formula	symmetry	method	remark	result
CoAl (110) coating on SrMoO₄ (112)	-	ML-r2SCAN+rVV10 with HSE06 band edges	-	Schottky barrier Φ_n 0.90 eV
amorphous Nb0.8Mg0.2O1.89N0.21 on GaN	-	ML-r2SCAN with hybrid band edges	a learned potential made the glass; this method failed a lab check	conduction band offset (CBO, Nb₀.₈Mg₀.₂O₁.₈₉N₀.₂₁ minus GaN) 0.72 eV
ordered CaI₀.₅Br₁.₅	P-3m1, #164	ML-r2SCAN and r2SCAN+rVV10	-	ion-clamped dielectric constant 3.15
amorphous InWMgOx (In:W:Mg = 68:17:15)	-	ML-r2SCAN+rVV10	a learned potential made the glass	ΔE_form -2.03 eV per atom
Ti5Si3 on AlN(0001)	-	ML-r2SCAN with HSE06 band edges	this method failed a lab check	Schottky barrier Φ_n 2.05 eV
amorphous Si–Te–Se (9 at.% Si, 87 at.% Te and 4 at.% Se)	-	ML-r2SCAN+D3	a learned potential made the glass	estimated bandgap energy with band tails omitted 0.94 eV
amorphous Al-Zr-Si-Mg-O-N (cation ratio Al:Zr:Si:Mg = 49:19:17:15, N/(N+O) = 0.5)	-	ML-r2SCAN+rVV10	a learned potential made the glass	elastic modulus (E) 164 GPa
Ti₉NbAl₂	P4/mmm, #123	ML-r²SCAN	-	room-temperature resistivity 114 uOhm cm